Surrogate-model predictions

Crystal  Theory  Remark  Work of separation [J/m²]
cubic YNiBi (110)/cubic Mg2Ge (110)  ML-predicted r²SCAN+rVV10  -  1.88
P21/c Co2Al9(001) on Pa-3 PtAs2(100)  ML-predicted r²SCAN+rVV10  this method failed a lab check: work of separation  2.33
R-3m PtCoO2(01-12) on Pm-3m CoGa(110)  ML-predicted r²SCAN+rVV10  -  2.38
tetragonal Ni3P (110)/tetragonal WSi2 (101)  ML-predicted r²SCAN+rVV10  -  3.2